Learned estimates of DFT results for possibly hypothetical materials.

AlGaN (Al content 56.25%)/AlSb interface (substrate: ZnO(0001)); ML-HSE06+SOC (remark: this method failed a lab check); electron barrier from the first layer into the second -0.4 eV
InGaAs (In content 31.25%)/AlGaAs (Al content 6.25%) interface (substrate: InP(001)); ML-HSE06+SOC (remark: this method failed a lab check); electron barrier from the first layer into the second 0.2 eV
In0.625Al0.375As0.625P0.375/InP interface (substrate: InP(001)); ML-HSE06+SOC (remark: this method failed a lab check); electron barrier from the first layer into the second -0.2 eV
ZnSe/GeSn (Sn content 9.375%) interface (substrate: ZnSe(110)); ML-HSE06+SOC (remark: this method failed a lab check); electron barrier from the first layer into the second -0.2 eV
In0.6875Al0.0625Ga0.25As0.625P0.375/InAlP (In content 93.75%) interface (substrate: InP(110)); ML-HSE06+SOC (remark: this method failed a lab check); electron barrier from the first layer into the second 0.2 eV
In0.0625Al0.75Ga0.1875As/AlAs interface (substrate: Ge(110)); ML-HSE06+SOC (remark: this method failed a lab check); electron barrier from the first layer into the second -0.1 eV
In0.375Al0.625As0.5Sb0.5/Hg0.4375Zn0.25Mg0.3125Se interface (substrate: In0.125Al0.875Sb(001)); ML-HSE06+SOC (remark: this method failed a lab check); electron barrier from the first layer into the second -0.8 eV
InGaAs (In content 12.5%)/GaAsSb (Sb content 6.25%) interface (substrate: In0.875Ga0.125P(001)); ML-HSE06+SOC (remark: this method failed a lab check); electron barrier from the first layer into the second 0.1 eV
In0.8125Ga0.1875As0.8125Sb0.1875/AlGaSb (Al content 87.5%) interface (substrate: GaSb(110)); ML-HSE06+SOC (remark: this method failed a lab check); electron barrier from the first layer into the second 1.4 eV
Al0.375Ga0.625Sb/In0.5625Ga0.4375As on In0.625Al0.375As(001); ML-HSE06+SOC (remark: this method failed a lab check); electron barrier from the first layer into the second -1.0 eV
AlN0.375As0.625/InGaAs (In content 43.75%) interface (substrate: InP(110)); ML-HSE06+SOC (remark: this method failed a lab check); electron barrier from the first layer into the second -0.6 eV
GaAsP (P content 56.25%)/Sn interface (substrate: GaAs(001)); ML-HSE06+SOC (remark: this method failed a lab check); electron barrier from the first layer into the second -0.3 eV